CdP (space group R3m), 300 K by ML-r2SCAN+rVV10 → thermal diffusivity α (lattice only) 1.70 mm²/s